Q: What does ML-r²SCAN give for CuZrSnS4 [Imma]?
A: The R_min at the reflectivity dip is 27.6 %.

Q: What does ML-r²SCAN give for LaNiCuGa [F-43m]?
A: The R_min at the reflectivity dip is 41.6 %.

Q: What does ML-r²SCAN give for Ag2Zn7Ga [P-4m2]?
A: The R_min at the reflectivity dip is 74.5 %.

Q: What does ML-r²SCAN give for Hf2BAs [R-3m]?
A: The R_min at the reflectivity dip is 38.4 %.